Machine-learning estimates for real and hypothetical materials:

ML-r2SCAN+rVV10 run on Ba2Ge3Bi2Te5Se3 (space group Cc) finished: density ρ = 6.06 g cm⁻³